Crystal & Space group & Method & Result \\
\hline
CuPd4Au & R3 & ML-DFT (r2SCAN) & sound velocity v$_T$ (shear mode) 1.9 km s⁻¹ \\
AlAsP (P fraction 0.5)/AlGaP (Al fraction 0.9375) interface grown on Ge(110) & - & ML-HSE06 with spin–orbit coupling & predicted bandgap of the second layer 2.0 eV \\
intermetallic VWRh$_2$ & P4/mmm, No. 123 & ML-DFT (r2SCAN) & density of states at the Fermi level with spin-orbit coupling 0.8 per eV per atom \\
titanium rhodium antimonide (TiRhSb$_2$) & P4/nmm, No. 129 & ML-DFT (r2SCAN) & absorption cross section per particle volume (C$_{abs}$/V) for a small sphere immersed in water, 700 to 1350 nm 4.3 μm²/μm³ \\
ZnGa4 & Fmmm & ML-DFT (r2SCAN) & ρ$_{0λ}$ product 7 ×10⁻¹⁶ Ω m² \\
Mg8In2Se & P4/mmm & ML-DFT (r2SCAN) & 13 component of the elastic stiffness tensor in Voigt notation 31 GPa \\
silver hexafluorophosphate (AgPF$_6$) & P4$_2$/mcm, No. 132 & ML-DFT (r2SCAN) & hole effective mass along the c axis 7 m_0 \\
film of ZrIr$_3$ (110) on monoclinic Ga$_2$O$_3$ (100) & - & ML-r2SCAN+rVV10 & interfacial dipole energy 0.1 eV \\
Hf3 Mo1 Sb1 Se9 & P6/mmm, No. 191 & ML-r2SCAN+rVV10 & imaginary dielectric function ε$_2$(633 nm) 8 \\
Co2 F2 O3 Po1 & Pnma, No. 62 & ML-r2SCAN+U & 13 component of the elastic stiffness tensor in Voigt notation 62 GPa \\
SrCu5Ga7 & Imm2 & ML-DFT (r2SCAN) & absorption cross section per particle volume (C$_{abs}$/V) for a small sphere immersed in water, 400 to 700 nm 10 μm²/μm³ \\
As2 Ba2 Cl1 Ga1 & I4$_1$32, No. 214 & ML-DFT (r2SCAN) & lower limit of lattice thermal conductivity 0.44 W/(m K) \\